Rough figures, taken from calculations and perturbed at random.

Density functional theory with approximate r2SCAN meta-GGA puts the minimum energy found with respect to the nearest pair for charge +1 and defect–defect distance 3.89 Å for Hf on Si's site next to P on Si's site in beta-Si3N4 (P63/m) at about 0.5 eV.
The approximate HSE06 + SOC conduction-band offset (Al0.125Ga0.875Sb minus In0.75Al0.25As0.875Sb0.125) for the interface of In0.75Al0.25As0.875Sb0.125 with Ga0.875Al0.125Sb grown on GaSb(001) is 0.7 eV.
If you need the pairing energy (energy released on pairing) for W(Hf)^{-1} + V(O)^{-1} → (W(Hf)-V(O))^{-2} for W on Hf's site next to a vacancy of O in monoclinic HfO2 (P21/c), approximate HSE06 hybrid DFT gives about 1.30 eV.
Result for 1L-W0.75Mo0.25S2/1L-WSeS, approximate r2SCAN+rVV10 with HSE06 band edges level, conduction-band offset (Mo0.25W0.75S2 minus WSeS): 0.2 eV.
System: ruthenium in tantalum at 700 K; functional: approximate r2SCAN meta-GGA; ΔE_seg (deepest site): -0.5 eV.
For the segregation energy normalized by the number of defects of a Σ11(113) GB in Ir with interstitial H (site 2) and substitutional Si (open site), approximate r2SCAN (VASP, on a learned potential's structure, mesh ang: 32) yields -0.47 eV.
In the approximate r2SCAN+rVV10 description of HfTe2/single-layer SnSe2, the rigid work of separation is 0.1 J m⁻².
Result for the S_Si point defect in layer 1 of Si0.5Ge0.5/a-Ti0.50(Si,Ge)0.50 interface sample 10 (site 1, coordination environment: 2 Ti, 2 Ge, 1 Si), approximate r2SCAN (VASP, relaxed, force limit: 0.01) level, ΔSBH for electrons: about 0.10 eV.
